Surrogate-model predictions

Q: What does ML-estimated DFT-HSE06 give for Ga on Al's site next to S on O's site in α-Al2O3 [R-3c]?
A: The pairing energy for neutral pair from neutral constituents (energy released on pairing) is 0.31 eV.

Q: What does estimated DFT-r2SCAN give for $\mathrm{W_{i}}$ migration in zinc-blende gallium arsenide [F$\bar{4}$3m, no. 216] (q = +1)?
A: The migration barrier is 1.14 eV.

Q: What does ML-predicted DFT-HSE06 give for Na in an interstitial position next to a B dopant on a Si site in β-silicon nitride [P6$_{3}$/m, no. 176]?
A: The pairing energy for $\mathrm{B_{Si}}^{1-}$ + $\mathrm{Na_{i}}^{1-}$ ⇌ ($\mathrm{B_{Si}}$–$\mathrm{Na_{i}}$)$^{2-}$ (energy released on pairing) is -0.03 eV.

Q: What does ML-DFT-HSE06 give for an I dopant on an O site next to a Be dopant on a Ga site in monoclinic gallium oxide?
A: The pairing energy for $\mathrm{Be_{Ga}}^{1+}$ + $\mathrm{I_{O}}^{2+}$ ⇌ ($\mathrm{Be_{Ga}}$–$\mathrm{I_{O}}$)$^{3+}$ (energy released on pairing) is 2.23 eV.

Q: What does surrogate DFT-HSE06 give for Co in an interstitial position next to a C dopant on a Zn site in wurtzite zinc oxide?
A: The pairing energy for neutral pair from neutral constituents (energy released on pairing) is 1.38 eV.

Q: What does surrogate DFT-HSE06 give for H in an interstitial position next to Cr in an interstitial position in baddeleyite (zirconia)?
A: The pairing energy for Fermi level at the host's own trapped hole's level (energy released on pairing) is -0.39 eV.

Q: What does ML-predicted DFT-HSE06 give for a W dopant on a Ga site next to a Mo dopant on a Ga site in zinc-blende gallium phosphide?
A: The pairing energy for $\mathrm{Mo_{Ga}}^{1-}$ + $\mathrm{W_{Ga}}^{1-}$ ⇌ ($\mathrm{Mo_{Ga}}$–$\mathrm{W_{Ga}}$)$^{2-}$ (energy released on pairing) is 0.22 eV.

Q: What does ML-predicted DFT-r2SCAN give for $\mathrm{Au_{i}}$ migration in zinc-blende indium phosphide [F$\bar{4}$3m, no. 216] (q = -1)?
A: The migration barrier is 0.8 eV.

Q: What does estimated DFT-HSE06 give for P on O's site next to a vacancy of Hf in monoclinic HfO2 [P21/c]?
A: The pairing energy for $\mathrm{P_{O}}^{1-}$ + $\mathrm{V_{Hf}}^{4-}$ ⇌ ($\mathrm{P_{O}}$–$\mathrm{V_{Hf}}$)$^{5-}$ (energy released on pairing) is 0.11 eV.

Q: What does ML-DFT-HSE06 give for N in an interstitial position next to F in an interstitial position in cubic diamond (carbon)?
A: The pairing energy for $\mathrm{F_{i}}^{1-}$ + $\mathrm{N_{i}}^{1-}$ ⇌ ($\mathrm{F_{i}}$–$\mathrm{N_{i}}$)$^{2-}$ (energy released on pairing) is 0.14 eV.

Q: What does estimated DFT-HSE06 give for Fe in an interstitial position next to a Ti dopant on a W site in 2H-tungsten diselenide [P6$_{3}$/mmc, no. 194]?
A: The pairing energy for neutral pair from neutral constituents (energy released on pairing) is 2.69 eV.

Q: What does estimated DFT-HSE06 give for F in an interstitial position next to a Ta dopant on a Ti site in anatase titanium dioxide [I4$_{1}$/amd, no. 141]?
A: The pairing energy for $\mathrm{Ta_{Ti}}^{1+}$ + $\mathrm{F_{i}}^{1+}$ ⇌ ($\mathrm{Ta_{Ti}}$–$\mathrm{F_{i}}$)$^{2+}$ (energy released on pairing) is -0.12 eV.

Q: What does ML-predicted DFT-HSE06 give for B on Zr's site next to Mn on Hf's site in HfZrO4 [Pc] (an ordered alloy)?
A: The pairing energy for E$_{F}$ at midgap (energy released on pairing) is 0.24 eV.

Task: estimate the ML-estimated DFT-r2SCAN result for $\mathrm{V_{N}}$-mediated $\mathrm{Sn_{N}}$ diffusion in rock-salt titanium nitride [Fm$\bar{3}$m, no. 225].
Answer: migration barrier 4.18 eV

Q: What does estimated DFT-HSE06 give for a Mo dopant on a Ti site next to a Lu dopant on a Ti site in tetragonal strontium titanate (remark: shallow levels aren't counted)?
A: The (1+/0) donor level above the valence band is 2.68 eV.

Task: estimate the ML-estimated DFT-r2SCAN result for $\mathrm{V_{Al}}$-mediated $\mathrm{Ga_{Al}}$ diffusion in fcc aluminum [Fm$\bar{3}$m, no. 225].
Answer: migration barrier 0.85 eV